Formula; Theory; Remark; Estimated Tauc gap [eV]
amorphous Si64Ge14Se22; ML-r2SCAN with HSE06's shift; "a learned potential made the glass; this method failed a lab check"; 1.2
amorphous B66Si29K5 oxide; ML-r2SCAN with HSE06's shift; "a learned potential made the glass; this method failed a lab check"; 7.9
non-crystalline Te0.47Ga0.29Sb0.19Se0.05; ML-r2SCAN with HSE06's shift; "a learned potential made the glass; this method failed a lab check"; 0.8
non-crystalline Se0.69As0.16Ge0.15; ML-r2SCAN with HSE06's shift; "a learned potential made the glass; this method failed a lab check"; 1.7
non-crystalline zirconium silicon hafnium lanthanum oxynitride (Zr0.34Si0.3Hf0.23La0.13O1.685N0.167); ML-r2SCAN with HSE06's shift; "a learned potential made the glass; this method failed a lab check"; 4.6
amorphous Al45Y28Lu16Ti11 oxide; ML-r2SCAN with HSE06's shift; "a learned potential made the glass; this method failed a lab check"; 4.5
non-crystalline Zr0.84Ge0.1Mg0.06Ox; ML-r2SCAN with HSE06's shift; "a learned potential made the glass; this method failed a lab check"; 5.1
non-crystalline zirconium bismuth oxynitride (Zr0.57Bi0.43O0.911N0.583); ML-r2SCAN with HSE06's shift; "a learned potential made the glass; this method failed a lab check"; 2.7
non-crystalline Hf0.45Si0.42Al0.13Ox; ML-r2SCAN with HSE06's shift; "a learned potential made the glass; this method failed a lab check"; 6.0
non-crystalline silicon boron aluminum oxynitride (Si0.72B0.18Al0.1O0.383N0.985); ML-r2SCAN with HSE06's shift; "a learned potential made the glass; this method failed a lab check"; 4.7
non-crystalline Hf0.5Al0.26Zr0.24Ox; ML-r2SCAN with HSE06's shift; "a learned potential made the glass; this method failed a lab check"; 5.4
amorphous Ba72Zn28 oxide; ML-r2SCAN with HSE06's shift; "a learned potential made the glass; this method failed a lab check"; 3.4
amorphous Al40Ti30Cu30 oxide; ML-r2SCAN with HSE06's shift; "a learned potential made the glass; this method failed a lab check"; 4.0
non-crystalline Ta0.55Nb0.23La0.22Ox; ML-r2SCAN with HSE06's shift; "a learned potential made the glass; this method failed a lab check"; 4.6
amorphous Y35Al34Zr31 oxynitride with 44% N; ML-r2SCAN with HSE06's shift; "a learned potential made the glass; this method failed a lab check"; 3.5
non-crystalline Si0.72Y0.18Ca0.1Ox; ML-r2SCAN with HSE06's shift; "a learned potential made the glass; this method failed a lab check"; 6.6